Surrogate-model predictions

Q: What does surrogate r2SCAN+rVV10 give for the P63mc indium nitride (11-20)/R3c silver thioarsenite (11-20) interface?
A: The work of separation W_sep is 1.03 J m⁻².

Q: What does surrogate r2SCAN+rVV10 give for the P42/mnm magnesium antimonate (100)/P-31m cadmium metaarsenate (10-12) interface?
A: The work of separation W_sep is 1.1 J m⁻².

Q: What does surrogate r2SCAN+rVV10 give for Fm-3m SrSe(100) on I4/mcm KN3(001)?
A: The work of separation W_sep is 0.42 J m⁻².

Task: estimate the surrogate r2SCAN+rVV10 result for P63/mmc Ru2B3(10-12) on Fm-3m Al(100).
Answer: work of separation W_sep 3.87 J m⁻²

Task: estimate the surrogate r2SCAN+rVV10 result for the R32 trinickel diselenide (10-11)/P63/mmc AuSn(10-11) interface.
Answer: work of separation W_sep 1.09 J m⁻²

Q: What does surrogate r2SCAN+rVV10 give for Fm-3m Al(100) on Pm-3m YMg(111)?
A: The work of separation W_sep is 2.33 J m⁻².

Task: estimate the surrogate r2SCAN+rVV10 result for the F-43m TmNiSb(100)/I-4 Cu2ZnGeTe4(001) interface.
Answer: work of separation W_sep 1.9 J m⁻²

Q: What does surrogate r2SCAN+rVV10 give for the Pm-3m YPd3(111)/P-3m1 titanium ditelluride (0001) interface?
A: The work of separation W_sep is 1.48 J m⁻².

Q: What does surrogate r2SCAN+rVV10 give for the Im-3m molybdenum(110)/Pnnm nickel diantimonide (010) interface?
A: The work of separation W_sep is 2.67 J m⁻².

Task: estimate the surrogate r2SCAN+rVV10 result for the Pm-3m ZrRu(111)/Fm-3m cobalt(111) interface.
Answer: work of separation W_sep 3.99 J m⁻²

Task: estimate the surrogate r2SCAN+rVV10 result for P63/mmc Nb2GaC(0001) on Fd-3m Ge(110) (remark: this method failed a lab check: work of separation).
Answer: work of separation W_sep 3.67 J m⁻²

Q: What does surrogate r2SCAN+rVV10 give for the F-43m gallium phosphide (110)/I4/mmm dysprosium oxytelluride (103) interface?
A: The work of separation W_sep is 0.78 J m⁻².

Task: estimate the surrogate r2SCAN+rVV10 result for the Cmcm chromium monoboride (021)/Fm-3m praseodymium dihydride (110) interface.
Answer: work of separation W_sep 3.01 J m⁻²

Q: What does surrogate r2SCAN+rVV10 give for the P21/m zirconium tritelluride (10-1)/P63/mmc hafnium(0001) interface?
A: The work of separation W_sep is 2.71 J m⁻².

Task: estimate the surrogate r2SCAN+rVV10 result for the P63/mmc PtSb(10-10)/P63/mmc cobalt(0001) interface.
Answer: work of separation W_sep 2.21 J m⁻²

Q: What does surrogate r2SCAN+rVV10 give for the P42/mnm molybdenum dioxide (001)/I4/m Nb4N5(001) interface?
A: The work of separation W_sep is 2.38 J m⁻².

Q: What does surrogate r2SCAN+rVV10 give for the Fm-3m lutetium monosulfide (100)/I-43d Cu15Si4(110) interface?
A: The work of separation W_sep is 1.98 J m⁻².

Task: estimate the surrogate r2SCAN+rVV10 result for Pm-3m HfIr3(100) on I4/mmm Hf3Te2(001).
Answer: work of separation W_sep 1.79 J m⁻²

Task: estimate the surrogate r2SCAN+rVV10 result for the Cmcm SrSn(010)/P21212 Pd7Se4(010) interface.
Answer: work of separation W_sep 1.92 J m⁻²

Q: What does surrogate r2SCAN+rVV10 give for the Pm-3m HfRu(110)/P3m1 CuScS2(11-20) interface (remark: this method failed a lab check: work of separation)?
A: The work of separation W_sep is 2.15 J m⁻².

Task: estimate the surrogate r2SCAN+rVV10 result for P-6m2 MoC(10-10) on P63/mmc Re(10-10).
Answer: work of separation W_sep 5.65 J m⁻²

Task: estimate the surrogate r2SCAN+rVV10 result for the P63/mmc trititanium aluminide (0001)/Fm-3m potassium hexafluorosilicate (111) interface (remark: this method failed a lab check: work of separation).
Answer: work of separation W_sep 0.42 J m⁻²

Task: estimate the surrogate r2SCAN+rVV10 result for the Pm-3m TiRu(111)/P63mc zinc oxide (10-10) interface (remark: this method failed a lab check: work of separation).
Answer: work of separation W_sep 2.79 J m⁻²

Q: What does surrogate r2SCAN+rVV10 give for the P-6m2 molybdenum phosphide (10-10)/P-3m1 praseodymium oxysulfide (01-11) interface (remark: this method failed a lab check: work of separation)?
A: The work of separation W_sep is 0.89 J m⁻².

Task: estimate the surrogate r2SCAN+rVV10 result for the P4/mbm rubidium tetrafluoroaluminate (100)/P63/m Ba4Ta2O9(0001) interface.
Answer: work of separation W_sep 0.62 J m⁻²

Q: What does surrogate r2SCAN+rVV10 give for P212121 BaSiO3(001) on R-3m NaRhO2(0001)?
A: The work of separation W_sep is 1.01 J m⁻².

Q: What does surrogate r2SCAN+rVV10 give for Pm-3n Mo3Ge(100) on I4/mmm Ca4P2O(001) (remark: this method failed a lab check: work of separation)?
A: The work of separation W_sep is 1.84 J m⁻².

Q: What does surrogate r2SCAN+rVV10 give for the R-3m boron subphosphide (0001)/R-3c lanthanum aluminate (0001) interface?
A: The work of separation W_sep is 2.26 J m⁻².

Q: What does surrogate r2SCAN+rVV10 give for the Fm-3m cesium hydride (100)/Fm-3m K2Pt(110) interface?
A: The work of separation W_sep is 0.33 J m⁻².

Q: What does surrogate r2SCAN+rVV10 give for the P63/mmc terbium(10-10)/R-3c aluminum fluoride (01-12) interface (remark: this method failed a lab check: work of separation)?
A: The work of separation W_sep is 1.29 J m⁻².

Q: What does surrogate r2SCAN+rVV10 give for the P42/n Zr3Ge(100)/P-62m tantalum nitride (10-10) interface?
A: The work of separation W_sep is 4.69 J m⁻².

Task: estimate the surrogate r2SCAN+rVV10 result for the Fm-3m copper(111)/I4/mcm dinickel boride (101) interface.
Answer: work of separation W_sep 3.64 J m⁻²